iridium (111)/yttrium hexaboride (111) interface; ML-r²SCAN+rVV10 (remark: this method failed a lab check); work of separation (WoS): 3.3 J m⁻²